Every entry in this file is a machine-learned estimate of what the listed functional would return, not a calculated or measured result. Some random noise has been added.

In the case of the complex formed when interstitial C joins a vacancy decorated with two N on adjacent substitutional sites in Si (Fd-3m), the trap binding energy (last interstitial only, all species neutral, positive if trapped) from ML-HSE06 is 2.1 eV.
The entry for vanadium at a site normally held by Si and the Na interstitial on neighbouring sites in SiGe, ordered as zinc blende (the real alloy is random) records the ML-HSE06 binding energy (drop in energy from two distant neutral defects to one neutral pair) as 0.47 eV.
[ML-HSE06] The capture energy (drop in energy on adding one neutral interstitial to the neutral cluster) for a single Te3V defect in germanium with an extra O atom between lattice sites attached is about 0.55 eV.
The ML-HSE06 functional places the pairwise binding energy for the nearest-neighbour pair of Pd occupying one Ge site and an interstitial Ta atom in germanium (remark: all defects neutral) at 1.9 eV.
Note that the ML-HSE06 defect-defect binding energy for substitutional N on the Si site immediately neighbouring vanadium at a site normally held by Si in Si (Fd-3m) (remark: all defects neutral) is 2.5 eV.
